Predictions of a model fitted to DFT for known or invented materials

When monoclinic BeLi3TeH3N2 in C2/m is calculated with ML-hybrid DFT (HSE06), the high-frequency dielectric constant ε∞ is 3.70.

We ran ML-r²SCAN and r²SCAN+rVV10 on monoclinic SnHfS6 in Pm and found that its high-frequency dielectric constant ε∞ is 7.59.

When orthorhombic RbC6O2Br4 in P212121 is calculated with ML-hybrid DFT (HSE06), the high-frequency dielectric constant ε∞ is 3.08.

When Ca7Ag3Mo7AsO32 in I41/a is calculated with ML-hybrid DFT (HSE06), the high-frequency dielectric constant ε∞ is 3.83.

When RbLiMgPo2 in Cmm2 is calculated with ML-hybrid DFT (HSE06), the high-frequency dielectric constant ε∞ is 5.34.

We ran ML-hybrid DFT (HSE06) on BSbF8 in P21/m and found that its high-frequency dielectric constant ε∞ is 1.92.

We ran ML-hybrid DFT (HSE06) on rhombohedral Sn3SO8 in R-3m and found that its high-frequency dielectric constant ε∞ is 3.83.

We ran ML-hybrid DFT (HSE06) on rhombohedral MnCa3I8 in R-3m and found that its high-frequency dielectric constant ε∞ is 3.72.

We ran ML-DFT (r2SCAN) on orthorhombic In3AsS2 in Pmma and found that its r2SCAN electronic dielectric constant is 8.4.

We ran ML-hybrid DFT (HSE06) on monoclinic LiKCsBP2 in Pm and found that its high-frequency dielectric constant ε∞ is 4.22.

When rhombohedral V3MgO6 in R-3 is calculated with ML-DFT (r2SCAN), the r2SCAN electronic dielectric constant is 7.46.

We ran ML-DFT (r2SCAN) on Li5La2P3Br2N8 in C2/c and found that its r2SCAN electronic dielectric constant is 4.48.

When cubic AlBiO3 in Pm-3m is calculated with ML-hybrid DFT (HSE06), the high-frequency dielectric constant ε∞ is 5.92.

We ran ML-DFT (r2SCAN) on orthorhombic CaSrO2 in Cmmm and found that its high-frequency dielectric constant ε∞ is 3.50.

We ran ML-DFT (r2SCAN) on monoclinic C7H5Cl6OSb in C2 and found that its high-frequency dielectric constant ε∞ is 3.03.

We ran ML-DFT (r2SCAN) on monoclinic B2C3N5 in P21/m and found that its r2SCAN electronic dielectric constant is 3.93.

We ran ML-DFT (r2SCAN) on AlSi3N5 in P21/c and found that its r2SCAN electronic dielectric constant is 3.92.

When orthorhombic GaScN2 in Pna21 is calculated with ML-DFT (r2SCAN), the r2SCAN electronic dielectric constant is 5.96.

We ran ML-DFT (r2SCAN) on Na3SbO3 in I-43m and found that its high-frequency dielectric constant ε∞ is 3.23.

When CsHoMgSe3 in P-1 is calculated with ML-r²SCAN and r²SCAN+rVV10, the high-frequency dielectric constant ε∞ is 4.56.

When trigonal Nb2Na2SeS3 in P3m1 is calculated with ML-r²SCAN and r²SCAN+rVV10, the high-frequency dielectric constant ε∞ is 11.1.

We ran ML-DFT (r2SCAN) on triclinic Cu4Pu4La3BaS12 in P-1 and found that its r2SCAN electronic dielectric constant is 9.7.

When trigonal NbKS2F2 in P31m is calculated with ML-DFT (r2SCAN), the r2SCAN electronic dielectric constant is 4.08.

We ran ML-hybrid DFT (HSE06) on SnIn2Se4 in C2/m and found that its high-frequency dielectric constant ε∞ is 11.4.

When triclinic CrCe3I9Br3 in P-1 is calculated with ML-hybrid DFT (HSE06), the high-frequency dielectric constant ε∞ is 4.37.

When hexagonal Cu3BeTa7O20 in P63/m is calculated with ML-DFT (r2SCAN), the r2SCAN electronic dielectric constant is 5.99.

We ran ML-r²SCAN+U and HSE06 on Co2GeO4 in C222 and found that its high-frequency dielectric constant ε∞ is 3.89.

When monoclinic Nb18Fe4O51 in C2/m is calculated with ML-hybrid DFT (HSE06), the high-frequency dielectric constant ε∞ is 4.94.

We ran ML-r²SCAN+U and PBEsol+U on NaGaOSe in Pmc21 and found that its high-frequency dielectric constant ε∞ is 4.20.

We ran ML-DFT (r2SCAN) on orthorhombic CV3O9 in C2221 and found that its high-frequency dielectric constant ε∞ is 4.20.

We ran ML-hybrid DFT (HSE06) on ZnIn2CrO6 in P1 and found that its high-frequency dielectric constant ε∞ is 5.01.

When triclinic Zn4Be3BaTe2O6 in P1 is calculated with ML-hybrid DFT (HSE06), the high-frequency dielectric constant ε∞ is 4.54.